crystal; symmetry; method; Debye temperature θD from the average phonon frequency [K]
Al6(LaO3)5F3; Cm; ML-r²SCAN; 727
Tl3GdS3; P21/m; ML-r²SCAN+rVV10; 222
Ba2TaO3N; Cmcm; ML-r²SCAN; 529
Mn3Tl4Ag3W7O32; P23; ML-r²SCAN+U; 654
AuInSe2; P-4m2; ML-r²SCAN+rVV10; 229
Sr2HgSbP; P1; ML-r²SCAN+rVV10; 230
CuBiTe2; Pmn2_1; ML-r²SCAN+rVV10; 185
FeRuSe4; P2/m; ML-r²SCAN; 394
SrMo2S4(VS4)2; P2_1/c; ML-r²SCAN; 477
SrMg5; P6/mmm; ML-r²SCAN; 306
NaSbTeSe; R3m; ML-r²SCAN+rVV10; 203
AlPaO4; I41md; ML-r²SCAN; 716
FeV2O6; C2/m; ML-r²SCAN+U; 761
ordered GeSe0.875S0.125; P-1; ML-r²SCAN+rVV10; 269
Sr3SnSe4; Pmm2; ML-r²SCAN+rVV10; 215
Cu2HfAl; Fm-3m; ML-r²SCAN; 316
Au2ZnGa2; P6_3/mmc; ML-r²SCAN; 219
Cu3Re2BiTe2O17; Cc; ML-r²SCAN+rVV10; 696
RbCu2IBr2; P2_1/m; ML-r²SCAN+rVV10; 177
MnHfO4; P2/c; ML-r²SCAN+U; 765
MgNiP2O7; C2; ML-r²SCAN+U; 965
BaCa2SiO5; Immm; ML-r²SCAN; 694
BaSrHgF6; Aea2; ML-r²SCAN; 366
RbNdO2; R-3m; ML-r²SCAN+rVV10; 422